Estimates from a network trained on simulations for materials that may not exist

At the ML-r²SCAN level, B2CO [P-4m2, tetragonal] shows a highest zone-centre LO frequency of 1297 cm-1.

At the ML-r²SCAN level, BiCoO3 [Pnma, orthorhombic] shows a highest zone-centre LO frequency of 618 cm-1.

According to ML-r²SCAN, AsMn3S8 [P-1, triclinic] has a highest zone-centre LO frequency of 409 cm-1.

According to ML-r²SCAN, ScO(OCs) [Pnma] has a highest zone-centre LO frequency of 749 cm-1.

At the ML-r²SCAN level, SrHg2F8 [I422, tetragonal] shows a highest zone-centre LO frequency of 537 cm-1.

At the ML-r²SCAN+rVV10 level, Ag2HgSiTe3S [Cm, monoclinic] shows a highest zone-centre LO frequency of 484 cm-1.

At the ML-r²SCAN level, CuNb3O8 [P2_1/c, monoclinic] shows a highest zone-centre LO frequency of 873 cm-1.

At the ML-r²SCAN level, CaCu7Br16O48 [C2/m, monoclinic] shows a highest zone-centre LO frequency of 931 cm-1.